Properties predicted by machine learning for materials that may not exist (not calculations)

formula	space group	functional	L* value
Pd$_{2}$PtZn$_{2}$	No. 12	ML-r2SCAN meta-GGA	81
Hf$_{4}$PAs$_{2}$N	No. 164	ML-r2SCAN meta-GGA	76